| compound | functional | remark | zero-frequency dielectric constant |
|---|---|---|---|
| (Ta₂O₅)₀.₆₁₅(Al₂O₃)₀.₁₄₇(ZnO)₀.₁₆₅(Y₂O₃)₀.₀₇₃ glass | ML-r²SCAN | a learned potential made the glass | 16.4 |
| (ZrO₂)₀.₇₄(SrO)₀.₁₄(TiO₂)₀.₁₂ glass | ML-r²SCAN | a learned potential made the glass | 21.8 |
| (MgO)₀.₃₈(ZrO₂)₀.₂₃(TiO₂)₀.₂₃(SiO₂)₀.₁₆ glass | ML-r²SCAN | a learned potential made the glass | 15.4 |
| Si₀.₉₃Mg₀.₀₇O₁.₁₃₁N₀.₅₃₂ glass | ML-r²SCAN | a learned potential made the glass | 5.67 |
| Al₅₃Te₄₇ glass (at.%) | ML-r²SCAN | a learned potential made the glass | 12.5 |
| B₀.₅₇Zr₀.₂₉Ge₀.₁₄O₁.₂₂₆N₀.₃₂₆ glass | ML-r²SCAN | a learned potential made the glass | 9.9 |
| amorphous Zn77Ge14Si9 oxide | ML-r²SCAN | a learned potential made the glass | 11.1 |
| (In₂O₃)₀.₄₆(P₂O₅)₀.₃₃(Al₂O₃)₀.₂₁ glass | ML-r²SCAN | a learned potential made the glass | 9.7 |
| Si₀.₇₅P₀.₁₂B₀.₁₃O₁.₄₅₁N₀.₃₆₃ glass | ML-r²SCAN | a learned potential made the glass | 4.45 |
| amorphous Zr65Y21Hf14 oxide | ML-r²SCAN | a learned potential made the glass | 22.5 |
| SnO₂–In₂O₃–ZnO glass (45.9 mol% SnO₂, 17.6 mol% In₂O₃, 36.5 mol% ZnO) | ML-r²SCAN | a learned potential made the glass | 15.2 |
| Y₀.₆Si₀.₄O₀.₅₈₄N₀.₇₄₄ glass | ML-r²SCAN | a learned potential made the glass | 16.6 |
| amorphous P53Ga34In13 oxide | ML-r²SCAN | a learned potential made the glass | 6.74 |
| (Al₂O₃)₀.₆₃₉(Ga₂O₃)₀.₂₁₃(CaO)₀.₁₄₈ glass | ML-r²SCAN | a learned potential made the glass | 9.5 |
| Al₀.₇₁Zr₀.₂₉O₀.₆₇₄N₀.₆₄₇ glass | ML-r²SCAN | a learned potential made the glass | 14.9 |
| amorphous Si59Sr32Mg9 oxide | ML-r²SCAN | a learned potential made the glass | 7.8 |
| B₅₇N₃₄H₉ glass (density 2.849 g/cm³) | ML-r²SCAN | a learned potential made the glass | 10.1 |
| Ti₉Si₃₈C₂₃F₃₀ glass (at.%, density 2.408 g/cm³) | ML-r²SCAN | a learned potential made the glass | 11.3 |
| Hf₀.₇₈Si₀.₁₂Zr₀.₁O₁.₁₂₈N₀.₅₈₁ glass | ML-r²SCAN | a learned potential made the glass | 21.4 |
| amorphous Al29Zr26Hf25Te20 oxide | ML-r²SCAN | a learned potential made the glass | 16.2 |
| (La₂O₃)₀.₇₀₃(P₂O₅)₀.₀₉₉(TiO₂)₀.₁₉₈ glass | ML-r²SCAN | a learned potential made the glass | 23.0 |
| amorphous Si87Fe13 oxynitride with 73% N | ML-r²SCAN | a learned potential made the glass | 8.3 |
| Si₀.₈₁Zr₀.₁₉O₁.₃₃₃N₀.₄₄₄ glass | ML-r²SCAN | a learned potential made the glass | 7.11 |
| amorphous Y90Hf10 oxynitride with 50% N | ML-r²SCAN | a learned potential made the glass | 21.2 |